monoclinic Rb2Y2NpS6 (C2/m) by ML-r²SCAN and r²SCAN+rVV10 -> static relative permittivity 10
trigonal Ga2SeS (P321) by ML-r2SCAN meta-GGA -> static relative permittivity 9
rhombohedral CdZnPb2O6 (R3) by ML-r2SCAN meta-GGA -> static relative permittivity 18
monoclinic LiNd2RuO6 (P21/c) by ML-r²SCAN and HSE06 -> static relative permittivity 20